{"compound": "rock-salt NaH (100) on cubic BaTe (100)", "method": "ML-r2SCAN+rVV10 with HSE06 band edges", "valence band offset ΔEv (positive if lower in BaTe) [eV]": -1.18}
{"compound": "monoclinic Cs2K2Si3BP4", "space_group": "C2/c, monoclinic", "method": "ML-r2SCAN+rVV10", "conduction-band effective mass [m0]": 1.19}